Surrogate-model predictions for materials that may not exist (not calculations)

ML-HSE predicts that Sr3Ac4O9 (R3) has an ε_inf of 3.51.